Rough figures, taken from calculations and perturbed at random.

Method: approximate r²SCAN with hybrid band edges; property: VBO (barrier for holes); structure: amorphous Hf₀.₆In₀.₄O₁.₈/GaN (remark: a learned potential made the glass); value: 1.04 eV.
Property: Schottky barrier Φ_p; system: hexagonal InGaO₃(101̄0) contacted by hexagonal Hf(101̄1) (remark: this method failed a lab check: a barrier's change between two metals on one substrate); approximate r²SCAN+rVV10 with HSE06 band edges value: 3.0 eV.
Evaluating the Schottky barrier Φ_p for CdSe(0001) with a Pt₅Ga₃ overlayer (remark: this method failed its lab check) with approximate r²SCAN with HSE06 band edges gives about 1.64 eV.
The approximate r²SCAN with HSE06 band edges prediction for the Schottky barrier Φ_p of ZrGe on 4H-SiC(0001) (remark: this method failed its lab check) is about 1.88 eV.
Approximate r²SCAN+rVV10 with HSE06 band edges Schottky barrier Φ_p for trigonal SrSb₂O₆(101̄1) contacted by bcc Mo(110) (remark: this method failed a lab check: a barrier's change between two metals on one substrate): 4.09 eV.
Approximate r²SCAN+rVV10 with HSE06 band edges puts the Schottky barrier Φ_p for tetragonal AgAlS₂(103) contacted by fcc Co(100) (remark: this method failed a lab check: a barrier's change between two metals on one substrate) at 1.58 eV.
In this work, the Schottky barrier Φ_p for Ga₂AsP(001) with a Hf₅Si₃ overlayer (remark: this method failed its lab check) at the approximate r²SCAN with HSE06 band edges level is 0.68 eV.
